Surrogate-model predictions

Ni(111) on Ca-ended CaZrO3(010) (orthorhombic perovskite structure) by ML-estimated r2SCAN+rVV10 (remark: this method failed a lab check: a work of adhesion's change between two substrates) -> interfacial work of separation 1.4 J/m2
Fm-3m Rb2TeCl6(110) on P-3m1 ThCu2P2(10-11) by ML-estimated r2SCAN+rVV10 -> interfacial work of separation 0.8 J/m2